A fitted model's guesses for known or invented materials

With ML-r2SCAN, we obtain for SrCa3Mo3Ir3Rh8 [#160] a bare intraband plasma frequency ħω_p of 3.5 eV.